Estimated by a model fitted to DFT

silicon carbide [F-43m], Sn_{i} diffusion, 3C, q = +1 | surrogate HSE | migration barrier 3.26 eV